# Approximate values from a learned model for known or invented materials (not first-principles results)

[ML-r2SCAN] non-crystalline scandium silicon boron gallium oxynitride (Sc0.48Si0.33B0.11Ga0.08O1.338N0.218) (remark: a learned potential made the glass): static relative permittivity = 11.6
[ML-r²SCAN with HSE06 band edges] La3BeAlS7 [P6_3, no. 173], Mg atom occupying a La lattice site (remark: further charges may be stable): (+/0) level relative to the valence band maximum = 0.56 eV
[ML-r²SCAN+rVV10] Sr8Bi3AsTe2 [C2]: bulk modulus B = 32.6 GPa
[ML-HSE06] Sr20Ta8O39 [P1, no. 1]: estimated band gap = 1.13 eV
[ML-HSE06] InGaO3 [P6_3/mmc, no. 194], Br atom occupying an O lattice site (remark: further charges may be stable): (0/-) level relative to the valence band maximum = 3.62 eV
[ML-r2SCAN] Mn3GaC/Si(001) contact: interfacial energy = 2.23 J m-2
[ML-r2SCAN] germanium [P6_3/mmc, no. 194], dilute Pd dopant: enthalpy of solution from the pure element = 0.34 eV
[ML-r²SCANh] Zr8NbSi7O32 [I-4, no. 82] (remark: without LO-TO splitting): top zone-centre optical mode = 993 1/cm